According to ML-r2SCAN, a (111) slab of cubic AgNSr3 (space group #221) has a surface energy γ of 0.54 J m-2.
According to ML-r²SCAN+rVV10 with HSE06 band edges, Fm-3m YB12(110) on P-3m1 Ge2Sb2Te5(0001) (remark: this method failed a lab check) has an electron barrier height of 0.12 eV.
At the ML-r2SCAN level, orthorhombic CuErPbSe3 (space group #62) (at 300 K) shows an isotopically pure κph of 0.65 W/mK.
At the ML-HSE06 level, silicon incorporated on the indium sublattice (Si_In) in tetragonal AlIn2Sb3 (space group #119) (remark: further charges may be stable) shows a (0/+) defect level above the top of the valence band of 0.95 eV.
At the ML-r²SCANh level, orthorhombic CdO4Sr3 (space group #65) (remark: without LO-TO splitting) shows a maximum zone-center phonon frequency (no LO-TO splitting) of 441 1/cm.
According to ML-r2SCAN, a neutral hydrogen vacancy defect (Vac_H) in monoclinic C4H12N14O2 (space group #14) (H-rich) has an energy of formation of 1.99 eV.
According to ML-r2SCAN, Rh2SiBi (space group Pmc21) has a shear modulus of 60 GPa.
At the ML-r²SCAN+rVV10 with HSE06 band edges level, Fm-3m Mg2Sn(110) on R-3 CaSnO3(0001) shows a valence band offset Ev(Mg2Sn) − Ev(CaSnO3) of 4.71 eV.
According to ML-r²SCAN+rVV10, the (0001) surface of RbCoS2 (space group R-3m) has an E_vac − E_VBM of 1.35 eV.
According to ML-r²SCAN+rVV10, cubic As2Ba4S (space group #227) has an electron effective mass of 0.39 m₀.
At the ML-HSE06 with spin–orbit coupling level, Al0.375Ga0.625As0.0625Sb0.9375/InAs on In0.875Al0.125As(001) (remark: this method failed a lab check) shows a conduction band offset Ec(InAs) − Ec(Al0.375Ga0.625As0.0625Sb0.9375) of -1.22 eV.
According to ML-r²SCAN+rVV10, tetragonal Br3Li7S2 (space group #139) has an electron effective mass of 0.48 m₀.
At the ML-r2SCAN level, non-crystalline In-Zn-Si-O (cation ratio In:Zn:Si = 88:6:6) (remark: a learned potential made the glass) shows a static relative permittivity εr of 15.4.
According to ML-r2SCAN, a neutral nitrogen vacancy defect (Vac_N) in hexagonal MnN3Ta2 (space group #194) (N-rich) has an energy of formation of 1.97 eV.
At the ML-r²SCAN+rVV10 level, Pm-3m NiAl(110) deposited on Fm-3m NaI(110), fit 3 (remark: this method failed a lab check) shows a work of separation per unit area of 0.38 J m-2.
According to ML-r²SCAN with HSE06 band edges, chlorine incorporated on the oxygen sublattice (Cl_O) in monoclinic C2Cs2O4 (space group #14) (in the growth that favours it most) (remark: further charges may be stable) has a defect formation energy E^f for a mid-gap Fermi level of 2.73 eV.
According to ML-r2SCAN, tetragonal B6Ca3Pb4S23Sn4 (space group #139) has a predicted band gap Eg of 1.71 eV.
At the ML-r2SCAN level, orthorhombic Co5SnY12 (space group #71) shows a heat of formation of -0.19 eV per atom.
According to ML-r²SCANh, Li4Ca3Ge2N6 (space group C2/m) has a static εr of 19.5.
At the ML-r²SCAN+rVV10 level, a neutral tellurium vacancy defect (Vac_Te) in tetragonal AgGa3Sb2Te2 (space group #115) (Te-rich) shows an energy of formation of 2.14 eV.
According to ML-r2SCAN, orthorhombic GaHf2KO6 (space group #63) has an optical dielectric constant of 3.20.
According to ML-HSEsol, tetragonal AlAs12Ga3Sc8 (space group #82) has a heat of formation of -0.99 eV per atom.
At the ML-HSE06 level, a zinc vacancy defect (Vac_Zn) in orthorhombic N2SnZn (space group #33) (remark: further charges may be stable) shows an acceptor ionization energy (−/0) of 0.77 eV.
According to ML-r²SCAN with HSE06 band edges, a LaPt5/Si(110) stack, with Ge segregated at the interface (remark: this method failed a lab check) has an electron barrier height of 0.67 eV.
According to ML-r2SCAN, orthorhombic AgBaScSe3 (space group #63) has an ion-clamped dielectric constant (r²SCAN) of 7.62.
At the ML-r²SCAN+rVV10 level, tetragonal CdGeLi2Te4 (space group #121) shows an effective mass (holes) of 0.63 m₀.
At the ML-r²SCAN+rVV10 with HSE06 band edges level, ilmenite-type MgTiO3(10−14) with an Ir(001) overlayer shows an electron barrier height of 1.66 eV.
At the ML-HSE06 level, triclinic Al2IrLi10PSe5Si2 (space group #1) shows a predicted band gap Eg of 1.44 eV.
At the ML-r²SCAN with HSE06 band edges level, a Nb2Se3/AlN(10-10) stack (remark: this method failed a lab check) shows an electron barrier height of 2.88 eV.
According to ML-r2SCAN, cubic Au9Ga2P3Th3 (space group #216) has a shear modulus of 25.7 GPa.
At the ML-r²SCAN+rVV10 level, monoclinic Br5La6Mn3 (space group #12) shows a predicted band gap Eg of 0.00 eV.
At the ML-HSE06 level, As on Ge's site in Dy3CuGeSe7 (space group P63) (remark: further charges may be stable; 4f levels left out) shows a (0/+) defect level above the top of the valence band of 1.27 eV.